compound & functional & remark & separation work [J/m^2] \\
\hline
Cu3Au(111) on top of LiCl(110) & ML-r2SCAN+rVV10 & this method failed a lab check & 0.52 \\
Al3Sc(111) on top of MgF2(101) & ML-r2SCAN+rVV10 & this method failed a lab check & 0.55 \\
Na(110) on top of Al-terminated Ti3AlC2(0001) & ML-r2SCAN+rVV10 & this method failed a lab check & 1.03 \\
TiAl(101) on top of MoN(0001) & ML-r2SCAN+rVV10 & this method failed a lab check & 4.80 \\
La(111) on top of BeAl2O4(101) & ML-r2SCAN+rVV10 & this method failed a lab check & 1.82 \\
Ir(001) on top of Nb2O5(110) & ML-r2SCAN+rVV10 & this method failed a lab check & 1.41 \\
Ir(111) on top of CaO(001) & ML-r2SCAN+rVV10 & this method failed a lab check & 1.04 \\
Pb(111) on top of rock salt-structured TaN(001) & ML-r2SCAN+rVV10 & this method failed a lab check & 1.30 \\
CuZn(110) on Mo-ended Mo3Si(001) (A15 structure) & ML-r2SCAN+rVV10 & this method failed a lab check & 3.20 \\
Al3Sc(111) on top of WO2(100) & ML-r2SCAN+rVV10 & this method failed a lab check & 2.01 \\
Sc(0001) on top of MoC(10−11) & ML-r2SCAN+rVV10 & this method failed a lab check & 3.94 \\
Ni(001) on TaSi2(11−21) (C40 structure) & ML-r2SCAN+rVV10 & this method failed a lab check & 4.66 \\